Hg0.1875Zn0.6875Cd0.125Se/GaAs1−xSbx (x = 0.4375) heterojunction on a (001) ZnSe0.9375Te0.0625 substrate / ML-HSE06 with spin–orbit coupling (remark: this method failed a lab check) / conduction-band edge of GaAs0.5625Sb0.4375 above that of Hg0.1875Zn0.6875Cd0.125Se 0.5 eV
Cd0.125Mg0.875S/ZnS0.6875Se0.0625Te0.25 on GaAs(001) / ML-HSE06 with spin–orbit coupling (remark: this method failed a lab check) / conduction-band edge of ZnS0.6875Se0.0625Te0.25 above that of Cd0.125Mg0.875S -0.2 eV
ZnS/InxGa1−xAs (x = 0.25) heterojunction on a (001) GaAs substrate / ML-HSE06 with spin–orbit coupling (remark: this method failed a lab check) / conduction-band edge of In0.25Ga0.75As above that of ZnS -0.4 eV
In0.125Al0.375Ga0.5As0.5625P0.4375/AlP heterojunction on a (110) GaP0.9375Sb0.0625 substrate / ML-HSE06 with spin–orbit coupling (remark: this method failed a lab check) / conduction-band edge of AlP above that of In0.125Al0.375Ga0.5As0.5625P0.4375 -0.2 eV
CdxMg1−xS (x = 0.9375)/Zn0.125Cd0.25Mg0.625Se heterojunction on a (001) Zn0.375Cd0.625Se substrate / ML-HSE06 with spin–orbit coupling (remark: this method failed a lab check) / conduction-band edge of Zn0.125Cd0.25Mg0.625Se above that of Cd0.9375Mg0.0625S 0.7 eV
In0.3125Al0.4375Ga0.25P/In0.75Ga0.25As0.4375P0.5625 heterojunction on a (110) Ge substrate / ML-HSE06 with spin–orbit coupling (remark: this method failed a lab check) / conduction-band edge of In0.75Ga0.25As0.4375P0.5625 above that of In0.3125Al0.4375Ga0.25P -0.4 eV
Si1−xGex (x = 0.78125)/ZnSe1−xTex (x = 0.6875) heterojunction on a (001) Si0.75Ge0.25 substrate / ML-HSE06 with spin–orbit coupling (remark: this method failed a lab check) / conduction-band edge of ZnSe0.3125Te0.6875 above that of Si0.21875Ge0.78125 0.2 eV
AlAs/Si1−xGex (x = 0.21875) heterojunction on a (001) GaAs0.4375P0.5625 substrate / ML-HSE06 with spin–orbit coupling (remark: this method failed a lab check) / conduction-band edge of Si0.78125Ge0.21875 above that of AlAs -0.2 eV
ZnS1−xSex (x = 0.8125)/In0.1875Al0.8125As0.1875P0.8125 heterojunction on a (001) GaAs substrate / ML-HSE06 with spin–orbit coupling (remark: this method failed a lab check) / conduction-band edge of In0.1875Al0.8125As0.1875P0.8125 above that of ZnS0.1875Se0.8125 -0.1 eV
InxGa1−xAs (x = 0.0625)/In0.125Al0.6875Ga0.1875As heterojunction on a (001) GaAs substrate / ML-HSE06 with spin–orbit coupling (remark: this method failed a lab check) / conduction-band edge of In0.125Al0.6875Ga0.1875As above that of In0.0625Ga0.9375As 0.3 eV
GaSb/In0.0625Al0.1875Ga0.75Sb heterojunction on a (001) GaSb substrate / ML-HSE06 with spin–orbit coupling (remark: this method failed a lab check) / conduction-band edge of In0.0625Al0.1875Ga0.75Sb above that of GaSb 0.1 eV
Zn0.625Cd0.375Te/In0.0625Al0.9375As on In0.0625Ga0.9375As(001) / ML-HSE06 with spin–orbit coupling (remark: this method failed a lab check) / conduction-band edge of In0.0625Al0.9375As above that of Zn0.625Cd0.375Te -0.1 eV